To the reader: each result here is what a machine-learned model estimates the named functional would give, not a calculation or measurement. Some random noise has been added.

Entry for the Sb (0001)/FeSi-type CoSi (001) junction incorporating 9.4 carbon atoms per square nanometre (remark: this method has passed no lab check, and failed one on pairs that react): ML-estimated r2SCAN+rVV10 separation energy per unit area (after relaxation, impurity kept on the side that minimizes the energy) = 0.7 J/m^2.
For the energy of segregation (dopant at the optimal interface site minus dopant in the semiconductor) of an interface between Er3Si5 and Si (110) containing the gallium-on-Si substitution (remark: an idealized interface), ML-estimated r2SCAN yields -0.8 eV.
At the ML-estimated HSE06 level, the binding energy (energy released on pairing) for neutral pair from neutral constituents for the Cd-Zr pair (Cd_Si–Zr_i) in elemental silicon is about 2.38 eV.
For the complex binding energy (neutral pair from neutral constituents, positive = bound) of a pair made of a H interstitial defect and substitutional Mn in silicon-I, ML-estimated HSE06 yields 2.6 eV.
Within ML-estimated HSE06, the vacancy-dopant cluster binding energy (amount by which the neutral cluster lies below all its isolated neutral parts) for a vacant site bordered by one Al and one B in substitutional positions in diamond-cubic Ge (Fd-3m) comes to 0.74 eV.
